Learned estimates of DFT results for materials that may not exist (not simulated directly)

With ML-DD-RSH-CAM, we obtain for Se vacancy in Ti2(SeO3)2(SeO4) (P21/c) (remark: further charges may be stable) a transition level above valence band (0/-1) of 2.90 eV.
Calculations on Ru(10-10)/1L GaS with ML-r2SCAN+rVV10 yield a unrelaxed work of separation of 1.39 J/m².
With ML-r2SCAN meta-GGA, we obtain for a neutral N vacancy in Nb18N19 (P-4m2) (N-rich) a formation energy of 0.87 eV.
With ML-HSE06 hybrid DFT, we obtain for Ac1 Np1 P3 (R-3c, #167) a predicted band gap of 0.67 eV.
Calculations on an Au1 Ba3 Bi7 Pt3 Sb1(001) slab (Cmmm, #65) with ML-r2SCAN meta-GGA yield an adsorption energy of F by r2SCAN of -1.27 eV.
Calculations on amorphous Si$_{7}$S$_{93}$ with an ML model of a learned potential yield a density of 1.92 g/cm³.
With ML-r2SCAN meta-GGA, we obtain for B1 Ba1 N1 O1 (I-42m, #121) (remark: without LO-TO splitting) a highest zone-center phonon of 1373 cm⁻¹.
With ML-r2SCAN+rVV10 with HSE06 band edges, we obtain for the Sb$_{2}$TeSe$_{2}$(0001)/Ag$_{3}$PSe$_{4}$(010) heterojunction a valence offset (film less substrate) of 0.57 eV.
Calculations on Ag$_{2}$F(01-11) on Fe(110), fit 2 with ML-r2SCAN+rVV10 (remark: this method failed a lab check) yield a work of separation of 2.58 J/m².
With ML-HSE06+D3, we obtain for Cd1 Cs2 Se4 Sn1 (I-42m, #121) a predicted band gap of 2.77 eV.
Calculations on a RuB$_{2}$ contact to InGaP$_{2}$(110) with ML-r2SCAN with HSE06 band edges (remark: this method failed a lab check) yield an electron barrier of 0.74 eV.
With ML-HSE06 on a learned potential's paths, we obtain for copper vacancy hopping in Cu1 F7 P1 (Imma, #74) (ion charge: 2, path: the easiest) a migration barrier of 1.34 eV.
With ML-r2SCAN with hybrid band edges, we obtain for the a-Sc$_{2}$Zr$_{2}$O$_{7}$–1L MoS$_{2}$ interface (remark: a learned potential made the glass; this method failed a lab check) an electron barrier of 2.32 eV.
Calculations on the a-Sn$_{0.8}$Al$_{0.2}$O$_{1.38}$N$_{0.35}$–4H-SiC interface with ML-r2SCAN with hybrid band edges (remark: a learned potential made the glass; this method failed a lab check) yield an electron barrier of -1.51 eV.
Calculations on Nd3Zr6GeTe11 (P63mc) with ML-r2SCAN+rVV10 yield a formation energy of -1.24 eV per atom.
With ML-r2SCAN meta-GGA, we obtain for Ag1 Au2 Na1 Po6 Ti2 (C2, #5) a shear modulus of 12.5 GPa.